Machine-learning estimates, not calculations

At the ML-estimated HSE06 level, Re on Al's site next to interstitial O in α-Al2O3 shows a charge-neutral pair binding energy of 2.57 eV. According to ML-HSE06, substitutional B on the Hf sublattice paired with a Li_i interstitial in HfO2 [Pca21] has a binding energy (positive if they attract) (Fermi level at the host's own trapped hole's level) of 0.93 eV. According to ML-HSE06, S substituting for C next to a Sb_C substitution in 4H-SiC has a binding energy of the 0 complex of 0.07 eV. According to ML-estimated HSE06, a single F interstitial with the Be_In substitutional defect as its nearest neighbour in InGaZnO4 [P2/m] (an ordered alloy) has a reaction energy gain for Be_In(-1) + F_i(0) → Be_In–F_i(-1) of 0.77 eV.